# Predictions of a model fitted to DFT for possibly hypothetical materials (not simulated directly)

Task: estimate the ML-r²SCAN result for a Pt2Si/ZnS (110) Schottky contact.
Answer: interface energy 1.29 J/m²

Q: What does ML-r2SCAN with HSE06's shift give for amorphous Se4Te73In23 (remark: a learned potential made the glass; this method failed a lab check)?
A: The predicted Tauc gap is 0.73 eV.

Task: estimate the ML-r²SCAN result for amorphous Fe64Nb13Ta23 (remark: a learned potential made the glass).
Answer: density 10.66 g/cm³

Q: What does ML-r²SCAN give for a CuGa2/SiGe (001) Schottky contact?
A: The interface energy is 0.77 J/m².

Task: estimate the ML-r²SCAN result for the orthorhombic AlCsCuF6 (101) surface (Pnma) (from the bulk band edges).
Answer: ionization potential 6.25 eV

Q: What does ML-r2SCAN+rVV10 give for orthorhombic C13H7F6N5 (Imm2)?
A: The hole mass is 6.2 m_e.

Task: estimate the ML-r²SCAN result for PdGa2O5 (Pnnm).
Answer: formation energy -1.44 eV per atom

Task: estimate the ML-r2SCAN+rVV10 with HSE06 band edges result for a C_La center in monoclinic La4N2Se3 (C2/c) (remark: further charges may be stable).
Answer: transition level above valence band (0/-1) 1.64 eV

Task: estimate the ML-r2SCAN+rVV10 result for a stack of two PbBi2Te4 monolayers (remark: this method failed a lab check).
Answer: work of separation 0.307 J/m²

Q: What does ML-r²SCAN give for cubic AgGeRu2 (Fm-3m)?
A: The formation energy is 0.18 eV per atom.

Q: What does ML-HSE give for orthorhombic F4OSi2Te (Cmcm)?
A: The predicted band gap is 4.50 eV.

Q: What does ML-r2SCAN+rVV10 give for the Sb (0001)–rhombohedral trifluoride-structured AlF3 (10−10) interface (remark: this method failed a lab check)?
A: The work of separation is 0.19 J/m².